crystal, functional, remark, work of adhesion Wad for rigid separation [J/m²]
film of Cd3Bi on alumina, ML-r2SCAN, a learned potential made the glass, 0.45
"film of HfZr on alumina, interfacial oxygen 4.5 nm⁻²", ML-r2SCAN, a learned potential made the glass, 2.94
Zr3Co on amorphous ZrO2, ML-r2SCAN, a learned potential made the glass, 3.92
crystalline IrRu on amorphous HfO2, ML-r2SCAN, a learned potential made the glass, 1.53
film of crystalline IrNi on alumina, ML-r2SCAN, a learned potential made the glass, 1.35
"film of RuW on alumina, interfacial oxygen 7 nm⁻²", ML-r2SCAN, a learned potential made the glass, 1.82
film of OsZr on silica, ML-r2SCAN, a learned potential made the glass, 2.28
film of Ta3Ir on alumina, ML-r2SCAN, a learned potential made the glass, 2.98
film of RhZn on zirconia, ML-r2SCAN, a learned potential made the glass, 1.28
film of GaAl on silica, ML-r2SCAN, a learned potential made the glass, 0.51
film of crystalline Ti3HfN4 on alumina, ML-r2SCAN, a learned potential made the glass, 1.37
RuLu on amorphous ZrO2, ML-r2SCAN, a learned potential made the glass, 3.96
"film of W3Ta on hafnium oxide, interfacial oxygen 2 nm⁻²", ML-r2SCAN, a learned potential made the glass, 3.30
film of Hf3Y on alumina, ML-r2SCAN, a learned potential made the glass, 3.69
"film of crystalline V3Ru on hafnium oxide, interfacial oxygen 4.5 nm⁻²", ML-r2SCAN, a learned potential made the glass, 3.37
Mn3Sr on amorphous HfSiO4, ML-r2SCAN, a learned potential made the glass, 1.97
film of Ta3Co on silica, ML-r2SCAN, a learned potential made the glass, 2.27
film of crystalline Mo3TiN4 on silica, ML-r2SCAN, a learned potential made the glass, 0.82
film of Zn3Pt on hafnium oxide, ML-r2SCAN, a learned potential made the glass, 1.22
film of crystalline V3ScN4 on hafnium oxide, ML-r2SCAN, a learned potential made the glass, 1.77
film of Pt3Pd on zirconia, ML-r2SCAN, a learned potential made the glass, 1.42
film of tantalum trialuminide on zirconia, ML-r2SCAN, a learned potential made the glass, 2.06
"film of Mo3Al on hafnium silicate, interfacial oxygen 7 nm⁻²", ML-r2SCAN, a learned potential made the glass, 1.63
film of Zr3Be on zirconia, ML-r2SCAN, a learned potential made the glass, 4.14